Rough figures, taken from calculations and perturbed at random.

For MoTeSe on GeSe, the approximate r²SCAN+rVV10 with HSE06 band edges conduction band offset of MoTeSe with respect to GeSe is about -0.78 eV.
Our approximate HSE06 estimate of the site-energy difference ΔE (AlN interior − GaN interior) for the AlN/GaN(0001) heterojunction with an interfacial Bi_N defect (2.85×10¹⁴ per cm²) is about 1.8 eV.
Modelling a vertical cadmium bromide/MoSi₂N₄ heterostructure of monolayers (remark: this method failed a lab check: barrier for holes) with approximate r²SCAN+rVV10 with HSE06 band edges, one finds that the valence band offset of MoSi₂N₄ with respect to CdBr₂ is 1.9 eV.
The value we adopt for the approximate r2SCAN 3D migration energy barrier E_m of vacancy-mediated ruthenium diffusion on the cobalt sublattice in hcp Co is 1.06 eV.
Note that the approximate r²SCAN+rVV10 with HSE06 band edges conduction band offset of Na₃Sb with respect to InSe for sodium antimonide (0001) deposited on rhombohedral indium monoselenide (0001) is about 0.97 eV.
